Machine-learning estimates for known or invented materials (not calculations):

crystal	theory	remark	result
AlxGa1−xP (x = 0.5625)/InxAl1−xAs (x = 0.5), (001) orientation, at the in-plane lattice constant of InP	ML-HSE06 + spin-orbit coupling	this method failed a lab check	conduction band step from Al0.5625Ga0.4375P to In0.5Al0.5As 0.17 eV
In0.125Al0.0625Ga0.8125As/In0.375Al0.5625Ga0.0625As, (001) orientation, at the in-plane lattice constant of GaAs	ML-HSE06 + spin-orbit coupling	this method failed a lab check	conduction band step from In0.125Al0.0625Ga0.8125As to In0.375Al0.5625Ga0.0625As 0.29 eV
InxGa1−xN (x = 0.1875)/GaN, (0001) orientation, at the in-plane lattice constant of Al0.875Ga0.125N	ML-HSE06 + spin-orbit coupling	this method failed a lab check	conduction band step from In0.1875Ga0.8125N to GaN 0.59 eV
InxAl1−xAs (x = 0.4375)/AlxGa1−xAs (x = 0.125), (001) orientation, at the in-plane lattice constant of GaAs	ML-HSE06 + spin-orbit coupling	this method failed a lab check	conduction band step from In0.4375Al0.5625As to Al0.125Ga0.875As -0.11 eV
InxAl1−xAs (x = 0.5)/InAs1−xPx (x = 0.75), (001) orientation, at the in-plane lattice constant of InP	ML-HSE06 + spin-orbit coupling	this method failed a lab check	conduction band step from In0.5Al0.5As to InAs0.25P0.75 -0.35 eV
MgS/GaAs1−xPx (x = 0.5), (110) orientation, at the in-plane lattice constant of GaAs	ML-HSE06 + spin-orbit coupling	this method failed a lab check	conduction band step from MgS to GaAs0.5P0.5 -0.38 eV
Al0.6875Ga0.3125As/GaAs0.875Sb0.125 on GaAs(001)	ML-HSE06 + spin-orbit coupling	this method failed a lab check	conduction band step from Al0.6875Ga0.3125As to GaAs0.875Sb0.125 -0.29 eV
In0.5625Ga0.4375As/AlSb on InAs(110)	ML-HSE06 + spin-orbit coupling	this method failed a lab check	conduction band step from In0.5625Ga0.4375As to AlSb 1.36 eV
ZnxCd1−xSe (x = 0.5625)/InP, (001) orientation, at the in-plane lattice constant of InAs0.625P0.375	ML-HSE06 + spin-orbit coupling	this method failed a lab check	conduction band step from Zn0.5625Cd0.4375Se to InP -0.05 eV
In0.125Al0.875N/In0.1875Al0.8125N on ZnO(10−10)	ML-HSE06 + spin-orbit coupling	this method failed a lab check	conduction band step from In0.125Al0.875N to In0.1875Al0.8125N -0.26 eV
AlxGa1−xAs (x = 0.8125)/GaP1−xSbx (x = 0.125), (001) orientation, at the in-plane lattice constant of Ge	ML-HSE06 + spin-orbit coupling	this method failed a lab check	conduction band step from Al0.8125Ga0.1875As to GaP0.875Sb0.125 -0.10 eV
Si/Si1−xGex (x = 0.40625), (001) orientation, at the in-plane lattice constant of Ge	ML-HSE06 + spin-orbit coupling	this method failed a lab check	conduction band step from Si to Si0.59375Ge0.40625 0.34 eV